Estimates for ideal, clean interfaces

Formula & Theory & Ideal work of separation (W_sep) [J/m²] \\
\hline
Pm-3m NdCd(100) on P4/mmm MnIr(101) & estimated r2SCAN+rVV10 & 3.16 \\
TiW(110) [Fd-3m] [bcc (110)] on a TaAs(001) [I41md] substrate & estimated r2SCAN+rVV10 & 4.81 \\